At the ML-r2SCAN+U level, Sr2CrZrO6 (strontium chromium zirconium oxide) (C2/c, no. 15) shows a CB1–CB2 separation within the CBM spin channel of 0.58 eV.